Machine-learning estimates, not calculations

| Crystal | Symmetry | Case | Theory | Result |
|---|---|---|---|---|
| zinc-blende carborundum | - | bismuth replacing carbon complexed with oxygen replacing carbon | ML-estimated HSE06 hybrid DFT | association energy (isolated defects minus complex) for (Bi_C–O_C) (q = +3) formed from Bi_C (q = +1) + O_C (q = +2) -0.43 eV |
| monoclinic hafnium(IV) oxide | - | rhenium replacing hafnium complexed with interstitial nitrogen | ML-estimated HSE06 hybrid DFT | association energy (isolated defects minus complex) for neutral pair from neutral constituents 2.08 eV |
| wurtzite aluminium nitride | - | aluminum-site vacancy complexed with interstitial sodium | estimated HSE06 hybrid DFT | association energy (isolated defects minus complex) for neutral pair from neutral constituents 5.89 eV |
| HfZrO4 | Pc | Si on Hf's site next to interstitial Co, an ordered alloy | ML-HSE06 hybrid DFT | association energy (isolated defects minus complex) for neutral pair from neutral constituents 1.09 eV |